# Neural-network predictions for known or invented materials (not simulated directly)

According to ML-HSE06 with spin–orbit coupling, the Ge0.25Si0.75–Ga0.75Al0.25As heterointerface on a (001) Si0.875Ge0.125 substrate has an estimated band gap Eg of the second layer of 1.35 eV.
According to ML-r2SCAN, Sr3Ca2Fe2 (C2/m) has a minimum unscreened plasma energy over polarizations of 1.57 eV.